Estimates from a network trained on simulations for real and hypothetical materials.

Calculations on CaLiK2Br5 (space group Cmc21, #36) with ML-r2SCAN + SOC yield a valence-band spin splitting of 0.79 meV.
Calculations on Bi8AgTa7O24F8 (space group P-1, #2) with ML-r2SCAN+U yield a conduction-band density-of-states effective mass of 1.50 m₀.
Calculations on Cu3Sn (100) (Pmmn)/K2SnCl6 (100) (Fm-3m) with ML-r2SCAN+rVV10 yield a shortest interatomic distance across the interface of 2.77 angstrom.
With ML-r2SCAN shifted to the HSE06 gap, we obtain for Ag5VS4Br2 (space group Amm2) an estimated absorption edge offset above Eg of 0.121 eV.
Calculations on Hf2BiCa5 (space group Immm, #71) with ML-r2SCAN+rVV10 yield a ρλ along the worst axis of 93 ×10⁻¹⁶ Ω m².
Calculations on TiAl2InO6 (space group R32, #155) with ML-r2SCAN+U yield a valence band DOS mass of 12.1 m₀.
Calculations on Ba9Sr3Mg8In4 (space group P4/mmm) with ML-r²SCAN yield an elastic modulus c12 of 12 GPa.
Calculations on P-6m2 WN(10-10) on Pnma CuSbS2(001) with ML-r2SCAN+rVV10 with HSE06 band edges (remark: this method failed a lab check) yield a φBp of 0.84 eV.
Calculations on Na(110) on N-ended Ta2N(0001) (ε-Fe2N structure) with ML-r2SCAN+rVV10 yield an interfacial separation of 1.76 angstrom.
With ML-r2SCAN shifted to the HSE06 gap, we obtain for FrKGeO2S (space group C2/m, #12) a direct-transition absorption coefficient α(589 nm) of 0.0 per μm.
Calculations on C6H14ClNP5 (space group P21, #4) with ML-r2SCAN+rVV10 yield a CB1–CB2 separation of 0.01 eV.
Calculations on BiOF (001) (P4/nmm)/CdTe (100) (F-43m) with ML-r2SCAN+rVV10 yield a shortest interatomic distance across the interface of 2.42 angstrom.